Q: What does ML-r²SCAN+rVV10 with HSE06 band edges give for P63/mmc Cd(0001) on F-43m GaSb(111)A (remark: this method failed a lab check)?
A: The electron barrier is 0.59 eV.

Task: estimate the ML-r²SCAN+rVV10 with HSE06 band edges result for a CsCl-type PrMg(110) contact on monoclinic Ga2O3(100) (remark: this method failed a lab check; 4f levels left out).
Answer: electron barrier -0.03 eV

Q: What does ML-r²SCAN+rVV10 with HSE06 band edges give for a monoclinic Pt3Si(10-1) contact on orthorhombic Sc2Te3(001) (remark: this method failed a lab check)?
A: The electron barrier is 0.26 eV.

Task: estimate the ML-r²SCAN+rVV10 with HSE06 band edges result for Fm-3m Th(110) on F-43m AlAs(110) (remark: this method failed a lab check).
Answer: electron barrier 0.72 eV

Task: estimate the ML-r²SCAN+rVV10 with HSE06 band edges result for a cubic NiAl(110) contact on trigonal BaZnO2(0001) (remark: this method failed a lab check).
Answer: electron barrier 1.02 eV

Task: estimate the ML-r²SCAN+rVV10 with HSE06 band edges result for an α-Al(100) contact on cubic ZnGa2O4(100) (remark: this method failed a lab check).
Answer: electron barrier 0.24 eV

Task: estimate the ML-r²SCAN+rVV10 with HSE06 band edges result for a rhombohedral Ni3Se2(10-11) contact on hexagonal MgTe(10-10) (remark: this method failed a lab check).
Answer: electron barrier 1.91 eV

Q: What does ML-r²SCAN+rVV10 with HSE06 band edges give for a cubic TiC(100) contact on cubic BaSe(100) (remark: this method failed a lab check)?
A: The electron barrier is 1.54 eV.